A fitted model's guesses for materials that may not exist (not simulated directly)

According to ML-r2SCAN with HSE06 band edges, PdGe on a ZnO(000-1) substrate (remark: this method failed a lab check) has an n-SBH of 0.2 eV.
At the ML-r2SCAN with HSE06 band edges level, ZrZn on a SiGe(110) substrate (remark: this method failed a lab check) shows an n-SBH of 0.5 eV.
According to ML-r2SCAN with HSE06 band edges, PdIn on a Ge(100) substrate (remark: this method failed a lab check) has an n-SBH of 0.6 eV.
At the ML-r2SCAN with HSE06 band edges level, Mn5Si3 on a CdTe(001) substrate (remark: this method failed a lab check) shows an n-SBH of 0.4 eV.
At the ML-r2SCAN with HSE06 band edges level, YRh5 on InP(001) (remark: this method failed a lab check) shows an n-SBH of 0.3 eV.
According to ML-r2SCAN with HSE06 band edges, Sc5Si3 on a Si(100) substrate, with Te segregated at the interface (remark: this method failed a lab check) has an n-SBH of 0.2 eV.
At the ML-r2SCAN with HSE06 band edges level, PtGe2 on a GaN(0001) substrate (remark: this method failed a lab check) shows an n-SBH of 1.2 eV.
According to ML-r2SCAN with HSE06 band edges, Er5Ga3 on a N-terminated diamond(110) substrate (remark: this method failed a lab check; 4f levels left out) has an n-SBH of 2.6 eV.
At the ML-r2SCAN with HSE06 band edges level, Ni5Ga3 on an AlSb(110) substrate (remark: this method failed a lab check) shows an n-SBH of 0.9 eV.
According to ML-r2SCAN with HSE06 band edges, Zr5Si3 on a GaN(0001) substrate (remark: this method failed a lab check) has an n-SBH of 0.4 eV.
At the ML-r2SCAN with HSE06 band edges level, VNi3 on an AlGaN2(000-1) substrate (remark: this method failed a lab check) shows an n-SBH of 2.0 eV.
At the ML-r2SCAN with HSE06 band edges level, Pt3Zn on a GaSb(100) substrate (remark: this method failed a lab check) shows an n-SBH of 0.4 eV.
According to ML-r2SCAN with HSE06 band edges, MnSi on an AlGaN2(000-1) substrate (remark: this method failed a lab check) has an n-SBH of 0.9 eV.
According to ML-r2SCAN with HSE06 band edges, Gd3Si5 on a 4H-SiC(0001) substrate (remark: this method failed a lab check; 4f levels left out) has an n-SBH of 1.0 eV.
According to ML-r2SCAN with HSE06 band edges, Ti2N on a GaAs(110) substrate (remark: this method failed a lab check) has an n-SBH of 0.5 eV.
At the ML-r2SCAN with HSE06 band edges level, TiNi2Ga on a Ge(110) substrate (remark: this method failed a lab check) shows an n-SBH of 0.4 eV.